# Output of a DFT surrogate for real and hypothetical materials (not simulated directly)

compound	space group	case	functional	remark	result
LiZrAu4 intermetallic	F-43m	(111)-oriented surface	ML-r2SCAN	-	surface energy σ 0.9 J/m^2
melt-quenched amorphous Hf0.76Ti0.24O0.65N0.9	-	-	ML-r2SCAN+rVV10	a learned potential made the glass	energy of formation ΔEf -2.5 eV atom⁻¹
actinium bismuth palladium oxide Ac2BiPd9O18	Cmmm	-	ML-r2SCAN	-	B0 185 GPa
potassium lithium aluminum arsenide K2LiAlAs2	Ibam	-	ML-r2SCAN+rVV10	-	direction-averaged phonon thermal conductivity of the isotopically pure crystal at 300 K from the Boltzmann transport equation with r2SCAN 4 W m⁻¹ K⁻¹
strontium lutetium oxide Sr3Lu4O9	R32	-	ML-r2SCAN	-	optical dielectric constant 3.8
GeONH	Pnma	-	ML-r2SCAN+rVV10	-	direction-averaged phonon thermal conductivity of the isotopically pure crystal at 300 K from the Boltzmann transport equation with r2SCAN 30 W m⁻¹ K⁻¹
Ag2BeSiO4	C2221	-	ML-HSE06	-	predicted E_gap 2.6 eV
barium yttrium sodium oxide BaYNaO3	Cmcm	yttrium monovacancy (V_{Y}), at the defect's most favorable μ limit	ML-r2SCAN+rVV10 with HSE06 band edges	further charges may be stable	ΔHf (EF = E_VBM + Eg/2) 1.3 eV
Zr3Ag2TeS6	Pm	Ag_Te–Te_Ag double antisite, charge: 0	ML-r2SCAN	-	E_f (close antisite pair) 2.0 eV
Zr3Be	P63/mmc	-	ML-r2SCAN	-	ΔEf 0.0 eV atom⁻¹
ScTlGeS4	P2_1	-	ML-r2SCAN	without LO-TO splitting	top zone-centre optical mode 423 1/cm
cobalt yttrium fluoride CoYF6	Fm-3m	(110)-oriented surface, from the bulk band edges	ML-r2SCAN+U	-	VBM depth below vacuum 9.9 eV
a-Co59P32Ta9	-	-	ML-r2SCAN	a learned potential made the glass	density 8.8 g cm⁻³
molybdenum silicide MoSi63	P-43m	-	ML-r2SCAN	-	elastic shear modulus 64 GPa
ScSi on ZnO(10-10)	-	-	ML-r2SCAN	-	interfacial energy γ -3.1 J/m^2
Co(0001)/monolayer SnS2	-	-	ML-r2SCAN+rVV10	-	unrelaxed separation energy per unit area 3.6 J/m^2